# Surrogate-model predictions for real and hypothetical materials

We ran ML-RPBE on the (010) surface of As4S3 in Pnma and found that its ΔE_C (RPBE) is 4.46 eV.
We ran ML-r2SCAN+rVV10 with HSE06 band edges on F-43m SiC(110) on P-3m1 BaMg2Sb2(0001) and found that its barrier height for holes going from SiC to BaMg2Sb2 is -0.83 eV.